monoclinic Ca$_8$Zn$_2$Sc (P2$_1$/m)
functional: ML-r2SCAN
estimated E$_g$: 0.00 eV

rhombohedral Cs$_4$H$_3$PtSe$_2$I$_3$ (R3m)
functional: ML-r2SCAN+rVV10
estimated E$_g$: 2.13 eV

Na2CdSiO4 (I-4)
functional: ML-TASK
estimated E$_g$: 4.56 eV

orthorhombic LaNb$_2$N$_4$ (Cmcm)
functional: ML-r2SCAN
estimated E$_g$: 0.00 eV

monoclinic H$_{30}$C$_{25}$N$_6$O$_5$ (Cm)
functional: ML-r2SCAN+rVV10
estimated E$_g$: 2.66 eV

cubic Co$_2$Zn$_{11}$ (I$\bar{4}$3m)
functional: ML-r2SCAN
estimated E$_g$: 0.00 eV

rhombohedral Ba$_2$Pd$_6$SbP (R$\bar{3}$m)
functional: ML-r2SCAN
estimated E$_g$: 0.00 eV

rhombohedral TlCeS$_2$ (R$\bar{3}$m)
functional: ML-r2SCAN
estimated E$_g$: 0.77 eV

orthorhombic Zr$_2$Sc$_6$Si$_3$Te$_4$ (Cmcm)
functional: ML-optB86b-vdW
estimated E$_g$: 0.00 eV

trigonal Y$_2$In$_2$Pt$_2$AuO$_8$ (P3m1)
functional: ML-r2SCAN
estimated E$_g$: 0.00 eV

Cs5Ge2TeS6 (P-1)
functional: ML-r2SCAN
estimated E$_g$: 1.48 eV

orthorhombic Zr$_3$LaTe (Cmcm)
functional: ML-r2SCAN
estimated E$_g$: 0.00 eV